ML-r²SCAN+rVV10 gives C2/m NbSb2(001) on I4/mmm RbAgO(101) (remark: this method failed a lab check) an interfacial work of separation of 1.30 J/m².